Properties predicted by machine learning for real and hypothetical materials (not calculations).

## NaCrTiO4 (Pmmn)
ML-r2SCAN meta-GGA results
direction-averaged phonon thermal conductivity of the isotopically pure crystal at 300 K from the Boltzmann transport equation with r2SCAN: 8.0 W/(m·K)

## SrPt2In3 (P6/mmm)
ML-r2SCAN meta-GGA results
estimated band gap: 0.00 eV